These calculated values have been blurred a little, so none is exact

approximate hybrid DFT (HSE06) gives a C dopant on an O site adjacent to a Zn dopant on an In site ($\mathrm{C_{O}}$–$\mathrm{Zn_{In}}$) in bixbyite In$_2$O$_3$ in Ia-3, #206 a binding energy (positive if they attract) (between neutral defects) of 4.36 eV.

approximate hybrid DFT (HSE06) gives a substitutional Se dopant adjacent to a substitutional Zn dopant ($\mathrm{Se_{Si}}$–$\mathrm{Zn_{Si}}$) in Si a binding energy (positive if they attract) (Se_Si(+2) + Zn_Si(-1) → Se_Si–Zn_Si(+1)) of 1.96 eV.

approximate hybrid DFT (HSE06) gives a Lu dopant on a Hf site adjacent to a N dopant on an O site ($\mathrm{Lu_{Hf}}$–$\mathrm{N_{O}}$) in baddeleyite-type HfO$_2$ a binding energy (positive if they attract) (Lu_Hf(-1) + N_O(-1) → Lu_Hf–N_O(-2)) of -0.24 eV.

approximate hybrid DFT (HSE06) predicts that a N dopant on a C site adjacent to an O dopant on a C site ($\mathrm{N_{C}}$–$\mathrm{O_{C}}$) in 3C-SiC in F-43m, #216 has a binding energy (positive if they attract) (Fermi level at the conduction band's bottom) of -0.23 eV.

approximate hybrid DFT (HSE06) predicts that Mn on Ga's site next to Sc on Ga's site in wurtzite GaN in P63mc has a binding energy (positive if they attract) (between neutral defects) of 0.13 eV.

approximate hybrid DFT (HSE06) gives a Ta dopant on a Hf site adjacent to a missing O atom ($\mathrm{Ta_{Hf}}$–$\mathrm{v_{O}}$) in ordered Hf$_{0.5}$Zr$_{0.5}$O$_2$ in Pc, #7 (an ordered alloy) a binding energy (positive if they attract) (between neutral defects) of 0.44 eV.

approximate hybrid DFT (HSE06) gives Al on Ge's site next to N on O's site in rutile GeO2 in P42/mnm (remark: Al_Ge–N_O(+4) may not be converged; the host may rearrange around N_O(+4)) a binding energy (positive if they attract) (Al_Ge(0) + N_O(+4) → Al_Ge–N_O(+4)) of 3.16 eV.

approximate hybrid DFT (HSE06) gives a Be dopant on a B site adjacent to a C dopant on an As site ($\mathrm{Be_{B}}$–$\mathrm{C_{As}}$) in zinc-blende BAs a binding energy (positive if they attract) (Be_B(-1) + C_As(-1) + h⁺ → Be_B–C_As(-1)) of 0.21 eV.

approximate hybrid DFT (HSE06) gives an Al dopant on a Zn site adjacent to an Al dopant on a Zn site ($\mathrm{Al_{Zn}}$–$\mathrm{Al_{Zn}}$) in ZnSe a binding energy (positive if they attract) (Al_Zn(+1) + Al_Zn(+1) → Al_Zn–Al_Zn(+2)) of 0.15 eV.

approximate hybrid DFT (HSE06) gives a N dopant on an O site adjacent to a Ta dopant on a Zr site ($\mathrm{N_{O}}$–$\mathrm{Ta_{Zr}}$) in monoclinic ZrO$_2$ in P2$_1$/c, #14 a binding energy (positive if they attract) (N_O(+4) + Ta_Zr(+1) → N_O–Ta_Zr(+5)) of -0.63 eV.

approximate hybrid DFT (HSE06) predicts that a Te dopant on an As site adjacent to interstitial H ($\mathrm{Te_{As}}$–$\mathrm{H_{i}}$) in CuAu-type In$_{0.5}$Ga$_{0.5}$As (an ordered alloy) (remark: the host may rearrange around Te_As–H_i(0)) has a binding energy (positive if they attract) (Fermi level at mid-gap) of -0.17 eV.

approximate hybrid DFT (HSE06) predicts that a Mg dopant on a Ti site adjacent to a missing O atom ($\mathrm{Mg_{Ti}}$–$\mathrm{v_{O}}$) in anatase TiO$_2$ (remark: Mg_Ti–v_O(+2) is lower with its parts further apart; the host may rearrange around Mg_Ti–v_O(+2)) has a binding energy (positive if they attract) (Mg_Ti(0) + v_O(+2) → Mg_Ti–v_O(+2)) of 0.07 eV.

approximate hybrid DFT (HSE06) predicts that a Ti dopant on a Ga site adjacent to a Zn dopant on a Ga site ($\mathrm{Ti_{Ga}}$–$\mathrm{Zn_{Ga}}$) in beta-Ga$_2$O$_3$ in C2/m, #12 has a binding energy (positive if they attract) (Fermi level at mid-gap) of 0.58 eV.

approximate hybrid DFT (HSE06) gives a Sb dopant on a Si site adjacent to interstitial H ($\mathrm{Sb_{Si}}$–$\mathrm{H_{i}}$) in zinc-blende Si$_{0.5}$Ge$_{0.5}$ in F-43m, #216 (an ordered alloy) (remark: Sb_Si–H_i(0) can rearrange into a lower defect; Sb_Si–H_i can rearrange into a lower defect) a binding energy (positive if they attract) (Fermi level at mid-gap) of 0.4 eV.

approximate hybrid DFT (HSE06) predicts that antisite As on the Ga sublattice adjacent to a Zn dopant on a Ga site ($\mathrm{As_{Ga}}$–$\mathrm{Zn_{Ga}}$) in GaAs has a binding energy (positive if they attract) (As_Ga(+2) + Zn_Ga(-1) → As_Ga–Zn_Ga(+1)) of 0.88 eV.

approximate hybrid DFT (HSE06) gives a W dopant on an In site adjacent to interstitial O ($\mathrm{W_{In}}$–$\mathrm{O_{i}}$) in InGaZnO$_4$ in P2/m, #10 (an ordered alloy) (remark: the host may rearrange around W_In–O_i(0)) a binding energy (positive if they attract) (Fermi level at the conduction band's bottom) of 1.7 eV.